Surrogate-model predictions

Crystal, Symmetry, System, Functional, Result
zinc-blende InP, -, Nb_In bound to a nearest-neighbour In vacancy carrying total charge -1, estimated HSE06, rate-limiting migration barrier 1.83 eV
HfZrO4, Pc, "Lu_Hf-Ta_Zr pair, an ordered alloy", ML-HSE06, "energy lowering upon pairing, Lu_Hf(-1) + Ta_Zr(0) → Lu_Hf–Ta_Zr(-1) 0.09 eV"